Machine-learning estimates for possibly hypothetical materials (not simulated directly)

* Mg10Sc8In7Ga4Ir (P6_3mc): ML-DFT (r2SCAN) bulk modulus B 65 GPa
* Li2CaF4 (I422): ML-r2SCAN+rVV10 bulk modulus B 70 GPa
* Mn8Co5PtRh2 (I4/m): ML-DFT (r2SCAN) bulk modulus B 170 GPa
* Hf3Ta9C11 (R-3): ML-DFT (PBEsol) bulk modulus B 304 GPa